Formula  Method  Remark  n-type barrier height [eV]
interface between Ti2Pd3 and AlGaN2(0001)  ML-r²SCAN with HSE06 band edges  this method failed a lab check  1.29
YPt3 on ZnTe(001)  ML-r²SCAN with HSE06 band edges  this method failed a lab check  1.08